Surrogate-model predictions

compound, method, remark, result
tetragonal CuAu(001) deposited on orthorhombic PdGe(101), ML-predicted r2SCAN+rVV10, -, work of interfacial separation 3 J/m2
I4/mcm Mo5Si3(100) on Pm-3m YZn(110), ML-predicted r2SCAN+rVV10, -, work of interfacial separation 3.2 J/m2
Cu(111) on Sn-ended SrSnO3(010) (orthorhombic perovskite structure), ML-predicted r2SCAN+rVV10, this method failed a lab check: a work of adhesion's change between two substrates, work of separation (WoS) 1.6 J/m2
Ba(110) deposited on LaGaO3(100) (orthorhombic perovskite structure), ML-predicted r2SCAN+rVV10, this method failed a lab check: a work of adhesion's change between two substrates, work of separation (WoS) 1.7 J/m2